Output of a DFT surrogate for materials that may not exist (not simulated directly)

We ran ML-r²SCAN with hybrid band edges on an a-Al0.7Sn0.3O1.2Nb0.3 gate dielectric on GaN (remark: a learned potential made the glass; this method failed a lab check) and found that its conduction band offset (CBO, barrier for electrons) is 0.93 eV.

When Im-3m Cr(110) on P2/c ScTaO4(110) is calculated with ML-r²SCAN+rVV10 (remark: this method failed a lab check), the ideal work of separation (W_sep) is 1.77 J m-2.

When In0.9375Al0.0625As0.9375Sb0.0625/AlAs on GaAs(001) is calculated with ML-HSE06 + SOC (remark: this method failed a lab check), the band offset VBM(In0.9375Al0.0625As0.9375Sb0.0625) − VBM(AlAs) is 0.95 eV.

When Cs2Cu(CO3)2 (space group C2/m) is calculated with ML-r2SCAN, the effective hole mass is 2.73 m₀.

When a film of BaO(100) (Fm-3m) on TaP(103) (I4_1md) is calculated with ML-r²SCAN+rVV10 (remark: this method failed a lab check), the ideal work of separation (W_sep) is 0.94 J m-2.

We ran ML-HSE06 + SOC on AlAs/AlAs0.6875P0.3125 on AlAs(001) (remark: this method failed a lab check) and found that its band offset VBM(AlAs) − VBM(AlAs0.6875P0.3125) is 0.09 eV.

We ran ML-r²SCAN with HSE06 band edges on a Sn interstitial (Sn_{i}) in chalcopyrite ZnSnSb2 (in the growth that favours it most) (remark: further charges may be stable) and found that its formation energy with the Fermi level at midgap is 2.43 eV.

We ran ML-DD-RSH-CAM with spin-orbit coupling on monoclinic ZnSc3Fe5TiO15 (space group C2/m) and found that its estimated bandgap energy is 4.21 eV.

We ran ML-r²SCAN+rVV10 on the orthorhombic Li2Ge2Se5(001) surface (space group Cmcm) and found that its E_vac − E_VBM is 6.10 eV.

We ran ML-HSE06 on C3H8NO6PZn (space group P21/c) and found that its estimated bandgap energy is 6.86 eV.

When amorphous Zn0.71W0.17Ge0.12O1.46 is calculated with ML-r²SCAN+rVV10 (remark: a learned potential made the glass), the formation energy is -1.79 eV/atom.

We ran ML-r²SCAN+rVV10 on CaSc3P4Se12 (space group P21/c) (temperature: 300) and found that its average lattice thermal conductivity κ_L at room temperature without isotope scattering (Boltzmann transport equation, r2SCAN) is 0.85 W m-1 K-1.

When the dilute limit of Sc doping in fcc Al is calculated with ML-r2SCAN, the enthalpy of solution from the pure element is -1.22 eV.

We ran ML-r²SCAN+rVV10 with HSE06 band edges on monolayer HfSe2 on Re(10-10) (remark: this method failed a lab check) and found that its electron Schottky barrier is 0.34 eV.

When triclinic KTi8O16 (space group P-1) is calculated with ML-r²SCAN+U, the bulk elastic modulus is 118 GPa.

When amorphous As0.38Sb0.24P0.1Te0.28 is calculated with ML-r²SCAN+rVV10 (remark: a learned potential made the glass), the mass density is 5.41 g/cc.